Machine-learning estimates, not calculations

Crystal & Space group & Case & Theory & Result \\
\hline
monoclinic ZrO2 & P21/c & S_O-Sc_Zr complex & estimated HSE06 & fixed-charge binding energy for S_O(+2) + Sc_Zr(-1) → S_O–Sc_Zr(+1) 0.87 eV \\
o-HfO2 & Pca21 & Zr in place of one Hf atom next to a F_i interstitial & estimated HSE06 & charge-conserving binding energy for Zr_Hf(0) + F_i(+1) → Zr_Hf–F_i(+1) 0.02 eV \\
anatase (TiO2) & - & substitutional W on the Ti sublattice paired with a vacancy on the O site & ML-predicted HSE06 & binding energy associated with W_Ti(+2) + v_O(+2) → W_Ti–v_O(+4) -0.29 eV \\
zinc-blende GaAs & - & nearest-neighbor pair of interstitial K and As at a Ga site & surrogate HSE06 & equilibrium binding energy at the valence band's top -0.63 eV \\
wurtzite GaN & - & Si on Ga's site next to interstitial O & surrogate HSE06 & E_B (neutral) 0.7 eV \\
silicon & - & Fe atom at an interstitial site beside As on the Si site & ML-estimated HSE06 & energy gain upon As_Si(+1) + Fe_i(0) → As_Si–Fe_i(+1) -0.01 eV \\
3C-SiC & F-43m & Ag_Si-H_i pair & ML-estimated HSE06 & binding energy associated with Ag_Si(0) + H_i(+1) → Ag_Si–H_i(+1) 1.08 eV \\
HfZrO4 & Pc & Al_Zr-N_i complex, an ordered alloy & ML-HSE06 & energy released by the reaction Al_Zr(-1) + N_i(+3) → Al_Zr–N_i(+2) 2.18 eV \\
MgO & Fm-3m & complex of B substituting for Mg and Zr in place of one Mg atom & estimated HSE06 & binding energy for E_F pinned at the valence band's top 0.01 eV \\
zincite (ZnO) & - & Ga in place of one Zn atom paired with Nb on the Zn site & ML-estimated HSE06 & fixed-charge binding energy for Ga_Zn(+1) + Nb_Zn(+2) → Ga_Zn–Nb_Zn(+3) -0.86 eV \\
corundum (Al2O3) & - & F-on-O substitution paired with Li at a site normally held by Al at nearest-neighbour distance & estimated HSE06 & binding energy evaluated at the valence band's top 0.12 eV \\
w-AlN & - & Ag_Al-Si_N complex & ML-HSE06 & binding energy, neutral complex from neutral partners 3.58 eV \\
α-quartz SiO2 & P3221 & substitutional N on the O sublattice next to a Nb atom occupying a Si site & ML-HSE06 & neutral-state association energy 3.11 eV \\
β-gallium oxide & - & complex of selenium on the oxygen site and interstitial vanadium & estimated HSE & binding energy (positive if they attract) (between neutral defects) 0.24 eV \\
2H-MoS2 & P63/mmc & nearest-neighbor pair of the S vacancy and a Sn_Mo substitution & ML-estimated HSE06 & energy gain upon Sn_Mo(0) + v_S(0) → Sn_Mo–v_S(0) 0.76 eV \\
Si2N2O & Cmc21 & Sb replacing a Si atom paired with a F_i interstitial & ML-HSE06 & binding energy (positive if they attract) (Sb_Si(-1) + F_i(-1) → Sb_Si–F_i(-2)) 0.28 eV \\
quartz-type GeO2 & - & Cu_i defect and a single Y atom replacing Ge side by side & surrogate HSE06 & binding energy of the -2 complex 0.2 eV \\
rhombohedral LaAlO3 & - & complex of germanium at an aluminum site and yttrium on the aluminum site & estimated HSE06 & binding energy associated with Ge_Al(+1) + Y_Al(+1) → Ge_Al–Y_Al(+2) -0.03 eV \\
bixbyite In2O3 & Ia-3 & single S atom replacing O directly beside the Cl_O substitutional defect & ML-estimated HSE06 & complex binding energy, Cl_O(+1) + S_O(+2) → Cl_O–S_O(+3) -0.38 eV \\
germanium & - & nearest-neighbour configuration of a single Ru atom replacing Ge and As substituting for Ge & ML-HSE06 & binding energy (positive if they attract) (As_Ge(+1) + Ru_Ge(0) → As_Ge–Ru_Ge(+1)) 0.36 eV \\